Calculated results with some random noise added

Within approximate HSE06, an As_Ge substitution next to N replacing a Ge atom in diamond-cubic Ge is found to have a binding energy for E_F pinned at mid-gap of 1.26 eV.
Within approximate HSE06, Ca on Zr's site next to a vacancy of O in monoclinic ZrO2 is found to have a binding energy of the complex formed via Ca_Zr(-2) + v_O(+2) → Ca_Zr–v_O(0) of 1.6 eV.
Within approximate HSE06, a complex of the V_N defect and Li substituting for Al at nearest-neighbour separation in wurtzite AlN is found to have a binding energy (positive if they attract) (between neutral defects) of 5.96 eV.
Within approximate HSE06, the Al vacancy beside N at an O site in theta-Al2O3 (C2/m) (remark: N_O–v_Al(+4) may not be converged; N_O–v_Al can rearrange into a lower defect; the host may rearrange around v_Al(+1)) is found to have a complex binding energy, N_O(+3) + v_Al(+1) → N_O–v_Al(+4) of 6.64 eV.
A complex of Ga occupying one Si site and Ga at a site normally held by Si at nearest-neighbour separation in diamond cubic Si was studied in approximate HSE06, where its binding energy for E_F pinned at the valence band's top equals 1 eV.
Within approximate HSE06, the nearest-neighbour configuration of a single P atom replacing Si and the V_O defect in α-quartz SiO2 (P3221) (remark: the host may rearrange around P_Si–v_O(+2)) is found to have a stabilization energy of the pair in P_Si(+1) + v_O(+1) → P_Si–v_O(+2) of -0.09 eV.
A complex of a vacant O site and a H_i interstitial in litharge-type SnO was studied in approximate HSE06 (remark: the atom fills the vacancy), where its binding energy of the complex formed via v_O(0) + H_i(+1) → v_O–H_i(+1) equals 1.52 eV.
One N atom in place of a host C atom adjacent to substitutional P on the Si site in 4H-SiC was studied in approximate HSE06, where its charge-conserving binding energy for N_C(+1) + P_Si(+1) + 2 e⁻ → N_C–P_Si(0) equals 1.47 eV.
Within approximate HSE06, a complex of Mg at a site normally held by Zn and Si on the Zn sublattice at nearest-neighbour separation in wurtzite ZnO (P63mc) is found to have a binding energy of the +2 complex of 0.01 eV.
A vacancy of O next to a vacancy of Sr in tetragonal SrTiO3 was studied in approximate HSE06 (remark: sensitive to the host's soft mode; the perfect host can distort, which the reference lacks; the host may rearrange around v_Sr(0)), where its binding energy, neutral complex from neutral partners equals 5.54 eV.
Within approximate HSE06, a vacancy of Hf next to interstitial H in HfSiO4 (I41/amd) (remark: the host may rearrange around v_Hf–H_i(+2); the host may rearrange around v_Hf(+1)) is found to have a binding energy (positive if they attract) (v_Hf(+1) + H_i(+1) → v_Hf–H_i(+2)) of 1.55 eV.
A complex of Si substituting for Y and Zr at an Y site in cubic Y2O3 was studied in approximate HSE06, where its binding energy of the -2 complex equals 0.03 eV.
Te on As's site next to a vacancy of As in zinc-blende GaAs (F-43m) was studied in approximate HSE06 (remark: the host may rearrange around Te_As–v_As(0); Te_As–v_As can rearrange into a lower defect; v_As can rearrange into a lower defect), where its binding energy of the pair in charge state 0 equals 0.54 eV.
The N_O substitutional defect paired with the N-on-O substitution at nearest-neighbour distance in rutile SnO2 (P42/mnm) was studied in approximate HSE06, where its equilibrium binding energy at mid-gap equals 1.44 eV.
Within approximate HSE06, C on the N sublattice immediately neighbouring Zn on the Ga sublattice in wurtzite GaN is found to have a neutral complex dissociation energy of 0.89 eV.
Within approximate HSE06, an oxygen atom at an interstitial site beside aluminum replacing a lanthanum atom in hexagonal La2O3 (P-3m1) is found to have a pair binding energy (Al_La(0) + O_i(0) → Al_La–O_i(0)) of 0.12 eV.
La at a Hf site beside Al replacing a Hf atom in HfO2 (Pca21) was studied in approximate HSE06, where its binding energy (positive if they attract) (Fermi level at mid-gap) equals 0.34 eV.
Within approximate HSE06, As on Si's site next to Sb on Si's site in zinc-blende SiGe (an ordered alloy) is found to have a complex binding energy, As_Si(+1) + Sb_Si(+1) + e⁻ → As_Si–Sb_Si(+1) of -0.12 eV.
Zr occupying one Sc site and a single O vacancy side by side in cubic Sc2O3 was studied in approximate HSE06, where its complex binding energy, Zr_Sc(-1) + v_O(0) → Zr_Sc–v_O(-1) equals 0.42 eV.
The C_P substitutional defect and the Se_P substitutional defect on neighbouring sites in zinc-blende InP was studied in approximate HSE06, where its binding energy of the pair in charge state 0 equals 0.49 eV.
Within approximate HSE06, Al substituting for Ga with a single Al atom replacing Ga as its nearest neighbour in β-Ga2O3 is found to have a binding energy (positive if they attract) (Al_Ga(0) + Al_Ga(0) → Al_Ga–Al_Ga(0)) of -0.01 eV.
The C_N-V_B pair in BN (F-43m) was studied in approximate HSE06 (remark: C_N–v_B can rearrange into a lower defect), where its energy released by the reaction C_N(-1) + v_B(0) → C_N–v_B(-1) equals 1.21 eV.
Within approximate HSE06, the Te vacancy beside a vacancy on the Te site in cubic CdTe is found to have a binding energy (positive if they attract) (v_Te(0) + v_Te(+2) → v_Te–v_Te(+2)) of 0.39 eV.
A nearest-neighbor pair of zirconium on the indium site and germanium in place of one indium atom in bixbyite In2O3 (Ia-3) was studied in approximate HSE06, where its pair binding energy at total charge +2 equals -0.41 eV.